Formula; Functional; Remark; Result
Si (111) contacted by TiC; ML-r2SCAN with HSE06 band edges; this method failed a lab check; electron Schottky barrier 0.34 eV
monolayer BiOBr on NbSe2; ML-r2SCAN+rVV10; -; work of adhesion W_adh for rigid separation 0.23 J m⁻²